Estimates for ideal, clean interfaces

Calculations on Zn(0001) on V-ended V3Si(001) (A15 structure) with estimated r2SCAN+rVV10 (remark: this method has passed no lab check, and failed one on pairs that react) yield a work of separation of 2.97 J/m².
With estimated r2SCAN+rVV10, we obtain for I4/mmm Pt2Si(101) on P63mc InN(0001)A (remark: this method failed a lab check: work of separation) a work of separation of 2.55 J/m².
Calculations on a Fm-3m Fe$_{3}$Al(110)/Fm-3m YN(100) stack with estimated r2SCAN+rVV10 (remark: this method failed a lab check: work of separation) yield a work of separation of 1.92 J/m².
With estimated r2SCAN+rVV10, we obtain for a Fd-3m YIr$_{2}$(100)/Fd-3m LaRh$_{2}$(100) stack a work of separation of 4.48 J/m².
With estimated r2SCAN+rVV10, we obtain for a Fm-3m ScSe(100)/R-3m CaCN$_{2}$(01-12) stack (remark: this method failed a lab check: work of separation) a work of separation of 0.77 J/m².
Calculations on an I4/mmm In(101)/Fm-3m LiF(100) stack with estimated r2SCAN+rVV10 (remark: this method failed a lab check: work of separation) yield a work of separation of 0.26 J/m².
With estimated r2SCAN+rVV10, we obtain for a Pm-3m VTc(111)/Pm-3m FeNi$_{3}$(111) stack a work of separation of 4.63 J/m².
Calculations on an Im-3m Ir$_{3}$Ge$_{7}$(110)/Fm-3m PtIn$_{2}$(110) stack with estimated r2SCAN+rVV10 yield a work of separation of 2 J/m².
Calculations on a P6$_{3}$/mmc Ta$_{2}$GaC(0001)/Pna2$_{1}$ CdP$_{2}$(100) stack with estimated r2SCAN+rVV10 (remark: this method failed a lab check: work of separation) yield a work of separation of 2.46 J/m².
With estimated r2SCAN+rVV10, we obtain for Fm-3m LaTe(100) on Cmcm HfSi2(010) a work of separation of 1.91 J/m².
Calculations on a C2/m NbSb$_{2}$(10-1)/Pnma BaSi$_{2}$O$_{5}$(100) stack with estimated r2SCAN+rVV10 (remark: this method failed a lab check: work of separation) yield a work of separation of 0.29 J/m².
With estimated r2SCAN+rVV10, we obtain for an I4$_{1}$md NbP(101)/Pm-3m YPt$_{3}$(110) stack a work of separation of 4.01 J/m².
Calculations on a F-43m NbFeSb(110)/P-3m1 Ge$_{2}$Sb$_{2}$Te$_{5}$(0001) stack with estimated r2SCAN+rVV10 yield a work of separation of 1.18 J/m².
With estimated r2SCAN+rVV10, we obtain for a P6$_{3}$/mmc Mo$_{2}$GaC(0001)/I-42d CaGeN$_{2}$(101) stack (remark: this method failed a lab check: work of separation) a work of separation of 2.82 J/m².
With estimated r2SCAN+rVV10, we obtain for a F-43m ZnSe(110)/R3c BiFeO$_{3}$(11-20) stack a work of separation of 1.14 J/m².
Calculations on Fm-3m LiI(100) on P213 OsSi(100) with estimated r2SCAN+rVV10 yield a work of separation of 1 J/m².
With estimated r2SCAN+rVV10, we obtain for the CuAu(101)/Nb-terminated NbB$_{2}$(0001) interface (remark: this method has passed no lab check, and failed one on pairs that react) a work of separation of 4.02 J/m².
With estimated r2SCAN+rVV10, we obtain for P63/m Ti3Se4(10-10) on Fd-3m Fe3O4(110) a work of separation of 2.01 J/m².
With estimated r2SCAN+rVV10, we obtain for P42/mnm IrO2(101) on Fm-3m Au(100) a work of separation of 1.47 J/m².
With estimated r2SCAN+rVV10, we obtain for a Fm-3m NaCl(100)/Pnma LaInO$_{3}$(100) stack a work of separation of 0.52 J/m².
Calculations on a Pmmn Cu$_{3}$Sn(100)/Pnma SnSe(100) stack with estimated r2SCAN+rVV10 (remark: this method failed a lab check: work of separation) yield a work of separation of 0.67 J/m².
Calculations on a Pm-3m ZrRu(111)/I4/mmm Pt$_{2}$Si(100) stack with estimated r2SCAN+rVV10 yield a work of separation of 4.1 J/m².
With estimated r2SCAN+rVV10, we obtain for a Pm-3m Ti$_{3}$AlC(100)/Fd-3m LuRh$_{2}$(100) stack a work of separation of 3.95 J/m².
Calculations on an I4/mmm TiH$_{2}$(101)/Pcca BiGaO$_{3}$(001) stack with estimated r2SCAN+rVV10 (remark: this method failed a lab check: work of separation) yield a work of separation of 1.06 J/m².
With estimated r2SCAN+rVV10, we obtain for a Fddd TiGe$_{2}$(111)/Pm-3m SrTiO$_{3}$(100) stack (remark: this method failed a lab check: work of separation) a work of separation of 0.87 J/m².
Calculations on the Ni(111)/Ta-terminated Ta$_{2}$B(001) interface with estimated r2SCAN+rVV10 (remark: this method has passed no lab check, and failed one on pairs that react) yield a work of separation of 5.11 J/m².
With estimated r2SCAN+rVV10, we obtain for I41/amd NbBO4(100) on Fm-3m Li2O(111) a work of separation of 1.32 J/m².
With estimated r2SCAN+rVV10, we obtain for a Pm-3m RuAl(111)/R-3 BiI$_{3}$(01-12) stack (remark: this method failed a lab check: work of separation) a work of separation of 2.29 J/m².
Calculations on a Pm-3m BaNbO$_{3}$(110)/Fm-3m Ir(111) stack with estimated r2SCAN+rVV10 yield a work of separation of 2.22 J/m².
Calculations on the La(001)/Mo-terminated Mo$_{2}$B(001) interface with estimated r2SCAN+rVV10 (remark: this method has passed no lab check, and failed one on pairs that react) yield a work of separation of 2.9 J/m².
Calculations on Pm-3m SrTl(111) on R-3c TeO3(01-12) with estimated r2SCAN+rVV10 (remark: this method failed a lab check: work of separation) yield a work of separation of 4.23 J/m².
With estimated r2SCAN+rVV10, we obtain for a C2/m NbAs$_{2}$(20-1)/P4/nmm ZrSiS(001) stack a work of separation of 0.9 J/m².